Estimates, from a fitted model

For each compound: ML-estimated band gap [electron-volts]; ML-estimated total thermal conductivity [W/mK]; ML-estimated formation energy [eV atom⁻¹]; ML-estimated hardness [GPa]; ML-estimated Debye temperature θ_D [K]
ZrTe0.04Se1.96: 1.04 4.99 -1.49 1.67 219
RbYS1.3O0.7: 4.05 2.23 -2.49 2.74 307
NbAl2VTe8: 0.42 1.13 -0.47 1.95 176
SrMgGe0.3Sn0.7: 0.30 1.41 -0.58 2.58 285
Cu2Hg0.61Mn0.39SnS4: 1.11 1.44 -0.47 2.26 242
Rb5GeP2.97Sb0.03: 1.29 0.81 -0.50 1.63 168
CrSnSe2Cl: 0.99 1.15 -0.78 1.84 208
Tl2Mg3O4 (C2/c): 3.11 3.40 -2.12 4.20 305
Zn3Bi4Se9: 0.83 0.83 -0.46 1.32 185
trigonal Ge0.98Mn0.02S2 (P-3m1): 3.06 5.3 -0.44 2.34 244
Zn0.99Ga0.02Sb0.01Te0.98: 2.14 8.0 -0.58 1.34 224
YbNbCdO5: 3.74 2.75 -2.88 7.9 394
Ba0.8Sr0.2Sm2Te4: 1.32 0.87 -1.75 1.95 177
La5P2S9Br3: 3.00 1.11 -1.84 2.39 242
Li6Mo0.9W0.1N4: 2.88 5.1 -0.77 5.1 583
ordered PSe1.5S0.5: 2.39 2.11 -0.21 0.87 156
Ba2P2TeO9: 4.49 1.66 -2.67 3.74 310
CuS4Y2: 1.56 1.92 -1.81 3.56 294
BaTcF9: 3.17 1.03 -2.63 1.57 220
Cs2SrGdPS6: 3.34 0.65 -1.67 1.95 199
Ba3Bi(AsO4)3: 3.57 1.28 -2.22 3.27 298
Ga2HgO4: 2.98 4.25 -1.72 6.5 327
KAg2SbO4: 2.25 1.61 -1.18 2.79 249
tetragonal Tl5Hf2Cl4S5 (I4/mcm): 2.11 0.60 -1.24 0.82 148